Surrogate-model predictions for known or invented materials:

[ML-r²SCAN] NbNS in P213, (110) surface: VBM depth below vacuum = 6.40 eV
[ML-r²SCAN+rVV10] K3TaIn2Ge2F14 in Cm, (11-1) surface: VBM depth below vacuum = 5.58 eV
[ML-r²SCAN] KZrF5·H2O in P21/c, (10-2) surface: VBM depth below vacuum = 8.53 eV
[ML-r²SCAN+rVV10] Tl3GaO6(21-31) in R-3: VBM depth below vacuum = 6.43 eV
[ML-r²SCAN+U] Cs4HfO4(121) in P21/c: VBM depth below vacuum = 2.92 eV
[ML-r²SCAN] CsAgO(110) in I4/mmm: VBM depth below vacuum = 3.13 eV
[ML-r²SCAN+rVV10] Na2AgAs(111) in Cmcm: VBM depth below vacuum = 3.48 eV
[ML-r²SCAN] KMgN(110) in F-43m: VBM depth below vacuum = 2.01 eV
[ML-r²SCAN+rVV10] Y3Te2Cl5(010) in Pnma: VBM depth below vacuum = 5.97 eV
[ML-r²SCAN] TiGe2NbO6(100) in P1: VBM depth below vacuum = 5.05 eV
[ML-r²SCAN] Na2FeFrH6(111) in Fm-3m: VBM depth below vacuum = 2.48 eV
[ML-r²SCAN] B44C3 in P1, (011) surface: VBM depth below vacuum = 5.10 eV